At the ML-r2SCAN with HSE06 band edges level, interstitial H in Rb3VO3Se (P21/m) (remark: further charges may be stable) shows a transition level above valence band (+1/0) of 2.3 eV.

At the ML-HSE level, Te on Zn's site in ZnTe (P3m1) (remark: further charges may be stable) shows a transition level above valence band (+1/0) of 0.5 eV.

At the ML-r2SCAN with HSE06 band edges level, a Mg-on-Be antisite defect in Be3MgTa2O9 (P-3m1) (remark: further charges may be stable) shows a transition level above valence band (+1/0) of 0.8 eV.

According to ML-DD-RSH-CAM, a Mo-on-Sb substitution in CsSbH2Cl8 (P-1) (remark: further charges may be stable) has a transition level above valence band (+1/0) of 1.5 eV.

At the ML-HSE level, Cl on O's site in ZnGaON (Pca21) (remark: further charges may be stable) shows a transition level above valence band (+1/0) of 2.7 eV.

According to ML-r2SCAN with HSE06 band edges, a F-on-O substitution in Ca4Nb2O9 (P2_1/c) (remark: further charges may be stable) has a transition level above valence band (+1/0) of 4.3 eV.

According to ML-HSE, a Zr-on-La substitution in CaLa2O4 (C2/m) (remark: further charges may be stable) has a transition level above valence band (+1/0) of 4.5 eV.

According to ML-DD-RSH-CAM, a Te-on-Ba antisite defect in BaCdTe2 (Pnma) (remark: further charges may be stable) has a transition level above valence band (+1/0) of 0.4 eV.

At the ML-HSE level, a Be-on-O substitution in Bi2P4O13 (C2/c) (remark: further charges may be stable) shows a transition level above valence band (+1/0) of 3.5 eV.

At the ML-HSE level, Si on Ga's site in Sr3Ga2P4 (C2/c) (remark: further charges may be stable) shows a transition level above valence band (+1/0) of 1.7 eV.

According to ML-r2SCAN+rVV10 with HSE06 band edges, an Al-on-Be substitution in Cd3BeSe4 (P-43m) (remark: further charges may be stable) has a transition level above valence band (+1/0) of 2.1 eV.

According to ML-HSE, a F-on-Se substitution in CaMnSe2 (P3m1) (remark: further charges may be stable) has a transition level above valence band (+1/0) of 2.4 eV.

According to ML-HSE, Te on Ga's site in In8Ga2SiTe7 (I-42d) (remark: further charges may be stable) has a transition level above valence band (+1/0) of 0.5 eV.

At the ML-r2SCAN+rVV10 with HSE06 band edges level, the Zn self-interstitial in HgZn2Se3 (Cc) (remark: further charges may be stable) shows a transition level above valence band (+1/0) of 1.4 eV.

At the ML-r2SCAN with HSE06 band edges level, a C-on-N substitution in gamma-TaON (remark: further charges may be stable) shows a transition level above valence band (+1/0) of 1.1 eV.

According to ML-HSE, a Sm-on-Cd substitution in CdGa4As4Se (R3m) (remark: further charges may be stable; 4f levels left out) has a transition level above valence band (+1/0) of 1.1 eV.

According to ML-HSE, an Au-on-S antisite defect in Na11Cu2Te2Au9S9 (P4bm) (remark: further charges may be stable) has a transition level above valence band (+1/0) of 0.5 eV.

At the ML-r2SCAN with HSE06 band edges level, a Mg-on-Cu substitution in Cu2CdSiS4 (Pmn2_1) (remark: further charges may be stable) shows a transition level above valence band (+1/0) of 2.3 eV.

At the ML-r2SCAN with HSE06 band edges level, Zr on La's site in La3ZnAlSe7 (P63) (remark: further charges may be stable) shows a transition level above valence band (+1/0) of 1.9 eV.

According to ML-HSE, O vacancy in Sr3ScMoO6 (R-3c) (remark: further charges may be stable) has a transition level above valence band (+1/0) of 1.6 eV.

According to ML-r2SCAN with HSE06 band edges, a missing O atom in CuAl2O4 (Fd-3m) (remark: further charges may be stable) has a transition level above valence band (+1/0) of 1.9 eV.

According to ML-DD-RSH-CAM, a missing O atom in CaSeO4 (Cmcm) (remark: further charges may be stable) has a transition level above valence band (+1/0) of 3.0 eV.

At the ML-HSE level, P on S's site in Li3Y2AcS6 (C2/m) (remark: further charges may be stable) shows a transition level above valence band (+1/0) of 1.0 eV.

At the ML-HSE level, the P self-interstitial in NdYP2 (I4/mmm) (remark: further charges may be stable; 4f levels left out) shows a transition level above valence band (+1/0) of 0.2 eV.

According to ML-r2SCAN with HSE06 band edges, N on C's site in Gd2(CN2)3 (R-3c) (remark: further charges may be stable) has a transition level above valence band (+1/0) of 1.9 eV.

According to ML-r2SCAN with HSE06 band edges, an In-on-Zn antisite defect in CsZn3InS5 (P1) (remark: further charges may be stable) has a transition level above valence band (+1/0) of 2.7 eV.

According to ML-HSE, the O self-interstitial in GdBO3 (R-3c) (remark: further charges may be stable) has a transition level above valence band (+1/0) of 0.6 eV.

According to ML-r2SCAN with HSE06 band edges, F on S's site in CdS (F-43m) (remark: further charges may be stable) has a transition level above valence band (+1/0) of 2.1 eV.

According to ML-HSE, a Bi-on-Te antisite defect in BiSiTe3 (P-31m) (remark: further charges may be stable) has a transition level above valence band (+1/0) of 0.1 eV.

According to ML-HSE, a Ru-on-Zn substitution in ZnInGaTe4 (I-4) (remark: further charges may be stable) has a transition level above valence band (+1/0) of 0.3 eV.

At the ML-HSE level, a Te-on-F antisite defect in Ba2TeF2 (I4/mmm) (remark: further charges may be stable) shows a transition level above valence band (+1/0) of 0.7 eV.

At the ML-HSE level, a Br-on-Se substitution in YScSe3 (C2/m) (remark: further charges may be stable) shows a transition level above valence band (+1/0) of 1.4 eV.